Estimated by a model fitted to DFT

the FeNi3(100)/B(10-11) interface was studied in ML-r2SCAN+rVV10 (remark: this method failed a lab check: work of separation), where its work of separation equals 4.69 J/m².
Within ML-r2SCAN+rVV10, P42/nmc ZrO2(101) on Fm-3m Li2Se(111) is found to have a work of separation of 0.65 J/m².